Machine-learning estimates, not calculations

compound & method & remark & W$_{sep}$ [J/m^2] \\
\hline
orthorhombic Pd$_2$B(010) on a rhombohedral NaScO$_2$(0001) substrate & ML-estimated r²SCAN+rVV10 & this method failed a lab check: work of separation & 0.6 \\
CaF2-type NiSi$_2$(110) on a rhombohedral Cs$_2$O(10-14) substrate & ML-estimated r²SCAN+rVV10 & this method failed a lab check: work of separation & 0.6 \\
hexagonal Ta$_2$GaC(0001) on a hexagonal Nd(0001) substrate & ML-estimated r²SCAN+rVV10 & - & 3.3 \\
H-phase Ti$_2$AlN(0001) on a D0a Cu$_3$Al(100) substrate & ML-estimated r²SCAN+rVV10 & - & 4.3 \\
Im-3m W(110) on Ccce AuSn4(001) & ML-estimated r²SCAN+rVV10 & - & 2.8 \\
Pm-3m ZrIr3(100) on P-3m1 Li2CeP2(10-11) & ML-estimated r²SCAN+rVV10 & this method failed a lab check: work of separation & 3.6 \\
cubic YIr$_2$(111) on an α-Tl(0001) substrate & ML-estimated r²SCAN+rVV10 & - & 2.3 \\
P63/mmc ZrNi3(0001) on Fd-3m NdPt2(111) & ML-estimated r²SCAN+rVV10 & - & 3.7 \\
hexagonal SrPd$_5$(0001) on a matlockite-type CaHBr(001) substrate & ML-estimated r²SCAN+rVV10 & this method failed a lab check: work of separation & 0.6 \\
ferroelectric orthorhombic HfO$_2$(100) on an orthorhombic Ca$_3$VN$_3$(100) substrate & ML-estimated r²SCAN+rVV10 & - & 1.5 \\
tetragonal TiSb$_2$(101) on a hexagonal AuSn(10-10) substrate & ML-estimated r²SCAN+rVV10 & - & 1.1 \\
trigonal CaMg$_2$N$_2$(0001) on a SiC(110) (F-43m) substrate & ML-estimated r²SCAN+rVV10 & - & 2.3 \\
CoAl(110) on top of TiAl-terminated antiperovskite-structured Ti$_3$AlC(111) & ML-estimated r²SCAN+rVV10 & this method has passed no lab check, and failed one on pairs that react & 4.2 \\
tetragonal HfH$_2$(101) on a 4H-CdBr$_2$(0001) [4H polytype] substrate & ML-estimated r²SCAN+rVV10 & this method failed a lab check: work of separation & 0.3 \\
Fd-3m LaPt2(110) on P63/mmc Mo2GaC(10-12) & ML-estimated r²SCAN+rVV10 & - & 2.7 \\
B35 CoSn(0001) on a tetragonal Nb$_5$Te$_4$(110) substrate & ML-estimated r²SCAN+rVV10 & - & 1.7 \\